formula, symmetry, functional, hole effective mass mp* [m_0]
C16H15N3O3Cr, P-1, ML-r2SCAN+rVV10, 21.3
HfBa7Ge2S13, Pmmn, ML-r2SCAN+rVV10, 1.96
CoCdLi2F6, R3, ML-r2SCAN+U, 24.0
BiTlSe2, R-3m, ML-r2SCAN+rVV10, 0.207
Ca2SrTe3, Immm, ML-r2SCAN+rVV10, 0.59
Ba2MnF7, P21/c, ML-r2SCAN+U+rVV10, 21.9
Ca3SiO5, R3m, ML-r2SCAN, 3.3
MoPdBaO6, P312, ML-r2SCAN, 2.53